# Predictions of a model fitted to DFT (not simulated directly)

Within ML-r²SCAN, SnSr3 (Pnma) is found to have a net spin moment of 0.137 μB per atom.
Within ML-r2SCAN+rVV10 shifted to the HSE06 gap, YInH2Cl4 (P-6m2) is found to have a direct optical absorption onset E_onset at 10 μm⁻¹ of 4.83 eV.
CaYNiPd (Amm2) was studied in ML-r²SCAN, where its luminous transmittance T_lum for a 10 nm thin film equals 28.2 %.
Ca2Sr3Rb8Cs2H20 (P1) was studied in ML-r²SCAN, where its vibrational free energy at 100 K equals 75.0 meV atom⁻¹.